Rough figures, taken from calculations and perturbed at random

anatase (titania), (Al_Ti + Y_Ti) complex by approximate HSE06 → complex binding energy (Fermi energy at the conduction band edge, energy cost of separating the pair) 0.43 eV
baddeleyite-type hafnium dioxide, (Sr_Hf + Sr_Hf) complex by approximate HSE06 (remark: the host may rearrange around Sr_Hf–Sr_Hf(+1); a lower state of Sr_Hf–Sr_Hf(+1) may be missing; the host may rearrange around Sr_Hf(+1); the host may rearrange around Sr_Hf(0)) → complex binding energy ((Sr_Hf-Sr_Hf)^• from Sr_Hf^× + Sr_Hf^•, energy cost of separating the pair) 1.33 eV